Li₈Mn₃GeO₉ in Cm; ML-r²SCAN+U; effective hole mass: 14.0 mₑ
Ba₃Ca₄Mg₅Br₂₄ in P4₁2₁2; ML-r²SCAN+rVV10; effective hole mass: 5.4 mₑ
CuCoF₃ in C2/m; ML-r²SCAN+U; effective hole mass: 10.7 mₑ
LiDyCr₂O₈ in I-4m2; ML-r²SCAN; effective hole mass: 4.8 mₑ